Neural-network predictions for materials that may not exist

| crystal | space group | system | theory | result |
|---|---|---|---|---|
| CsSmBi₂S₆ (cesium samarium bismuth sulfide) | P2₁, No. 4 | at 300 kelvin | ML-r2SCAN | median free path (heat carriers) 20.1 nm |
| LaNi₇Ge₄PdRh | P-3m1, No. 164 | - | ML-r2SCAN | reflectance (650 nm) 59.0 % |